## AgF₂ (I4/mcm)
ML-hybrid DFT (HSE06) results
estimated band gap: 1.2 eV

## Hf3Zn2Fe6Pd2O16 (P-1)
ML-hybrid DFT (HSE06) results
estimated band gap: 1.6 eV

## Mn₃Re₂I₉O₃ (P4/mbm)
ML-hybrid DFT (HSE06) results
estimated band gap: 1.4 eV

## TlCr2PaO8 (C2/m)
ML-hybrid DFT (HSE06) results
estimated band gap: 2.2 eV

## HgHo₂ZnP₄ (P2₁)
ML-hybrid DFT (HSE06) results
remark: 4f levels left out
estimated band gap: 0.3 eV

## KBa₆NdCoO₁₁ (C2/m)
ML-hybrid DFT (HSE06) results
remark: 4f levels left out
estimated band gap: 1.6 eV

## K₆LaPaSn₂S₇O₄ (P2₁/c)
ML-GW (G0W0 from r2SCAN) results
estimated band gap: 4.4 eV

## Cd(SH)Br (P1)
ML-hybrid DFT (HSE06) results
estimated band gap: 3.3 eV

## Ca₅Ge₂P₆ (Pbam)
ML-hybrid DFT (HSE06) results
estimated band gap: 0.5 eV

## Ca2InIO6 (C2/c)
ML-hybrid DFT (HSE06) results
estimated band gap: 3.1 eV

## BiAuSc2O6 (Imma)
ML-HSEsol results
estimated band gap: 2.3 eV

## Cs₂Sc₂Ge₂Te₈AsO₂ (P6₃/m)
ML-hybrid DFT (HSE06) results
estimated band gap: 0.1 eV

## FeSb₃O₆ (Cc)
ML-hybrid DFT (HSE06) results
estimated band gap: 2.9 eV

## Y₁₈Ti₇Zn₃Se₂₈ (P-4m2)
ML-hybrid DFT (HSE06) results
estimated band gap: 0.0 eV

## Th₂(CN₂)N₂ (P-3m1)
ML-hybrid DFT (HSE06) results
estimated band gap: 3.2 eV

## Ba3CaSe4 (P4/mmm)
ML-hybrid DFT (HSE06) results
estimated band gap: 2.7 eV

## BaYAuTe2Se (Cmcm)
ML-hybrid DFT (HSE06) results
estimated band gap: 1.3 eV

## BSbS₃ (P-1)
ML-hybrid DFT (HSE06) results
estimated band gap: 2.3 eV

## BaNb4Cu2Si2SnTe12 (Pmm2)
ML-hybrid DFT (HSE06) results
estimated band gap: 0.4 eV

## elpasolite Rb₂NaCuF₆
ML-hybrid DFT (HSE06) results
estimated band gap: 4.0 eV

## Sc₂TiSnO₆ (P-1)
ML-hybrid DFT (HSE06) results
estimated band gap: 2.8 eV

## LiBe₂AsH₂ (P2₁/m)
ML-hybrid DFT (HSE06) results
estimated band gap: 3.4 eV

## HoErLuYO₆ (Ibca)
ML-hybrid DFT (HSE06) results
remark: 4f levels left out
estimated band gap: 5.6 eV

## Ge12O3N14 (Cm)
ML-hybrid DFT (HSE06) results
estimated band gap: 3.6 eV